To the reader: each result here is what a machine-learned model estimates the named functional would give, not a calculation or measurement. Some random noise has been added.

Next is NiAl(110) deposited over 9.6 atoms/nm² of O on baddeleyite-type HfO2(111) (remark: this method failed a lab check: a work of adhesion's change between two substrates), where ML-estimated r2SCAN+rVV10 puts the relaxed film-substrate work of separation at 2.2 J/m².
Next is Pd at an interstitial site where NbCo2Ga meets Si(001) (remark: an idealized interface), where ML-estimated r2SCAN puts the dopant segregation energy (best interface site relative to the semiconductor interior, negative if the interface is preferred) at -1.5 eV.
Method: ML-estimated r2SCAN; property: segregation energy per dopant atom; structure: As substituting for Si sitting between the amorphous Al0.6Si0.4O1.7 film and the Si(001) surface (remark: an idealized interface; a learned potential made the glass); value: -0.6 eV.
Result for rutile SnO2 with an extra F atom between lattice sites sitting right next to the Ca_Sn substitutional defect, ML-estimated HSE06 level, binding energy (energy released when two neutral defects form a neutral pair): 1.17 eV.
According to ML-estimated HSE06, the neutral-interstitial binding energy for the H interstitial trapped by a vacancy decorated with three In on adjacent substitutional sites in Si equals 2.0 eV.
For a vacancy decorated with one B and three In on adjacent substitutional sites in germanium, the overall cluster binding energy (all species neutral, positive when more stable than the fully separated parts) expected from ML-estimated HSE06 is 2.64 eV.
With exchange and correlation described by ML-estimated r2SCAN, the separation energy per unit area (after relaxation, impurity kept on the side that minimizes the energy) for a film of Sb(0001) on B-type pentoxide-type Ta2O5(100) with H at a coverage of 1.71 ML at the interface (remark: not checked against measurements) is about 0.20 J/m2.
For the pair stabilization energy (energy saved by combining two neutral defects into a neutral complex) of the first-neighbour pair formed by one Ta atom in an interstitial position and Ag occupying one Ge site in SiGe, ordered as zinc blende (the real alloy is random), ML-estimated HSE06 yields 1.75 eV.
